Properties predicted by machine learning for real and hypothetical materials

| Formula | Symmetry | Theory | Remark | Estimated energy band gap [eV] |
|---|---|---|---|---|
| BaPdF6 | R-3 | ML-r²SCAN | - | 2.68 |
| Ba₂Pt₂Cu | Immm | ML-r²SCAN | - | 0.00 |
| Y₆Ho₂Al₃Si₉Ru₁₄ | Pmmm | ML-r²SCAN | 4f levels left out | 0.00 |
| TlFr₂Al₂ | I4/mmm | ML-r²SCAN | - | 0.00 |